Machine-learning estimates, not calculations

crystal	method	remark	W_sep [J/m2]
P4/mmm Ba2Nb5O9(001) grown on Pm-3m CsPbBr3(100)	estimated r²SCAN+rVV10	this method failed a lab check: work of separation	1